Estimates, from a fitted model

Table. ML-estimated bulk modulus B [GPa].
NiN = 200
Rb3FeBr6 = 14.7
Ba<sub>2</sub>CaCu<sub>2</sub>(YO<sub>4</sub>)<sub>2</sub> = 112
YAl9.17Fe2.83 = 113
Sr3GaF9 = 67
P<sub>3</sub>ZnO<sub>8</sub> = 61
OsCo2 = 284
Bi<sub>2</sub>SbN<sub>2</sub> = 59
BaIrGe<sub>3</sub> = 88
Rb2Sr3(Bi4O7)4 = 43.4
RbGa<sub>4</sub> = 40.2
Cs3BW2O9 = 41.4
Sc<sub>0.8</sub>Ni<sub>0.2</sub>Ga<sub>3</sub> = 86
Mg<sub>2</sub>Mn<sub>6</sub>O<sub>13</sub> = 118
GeMn<sub>2</sub> [Fd-3m] = 88
Si<sub>0.0465</sub>Fe<sub>0.8835</sub>O = 164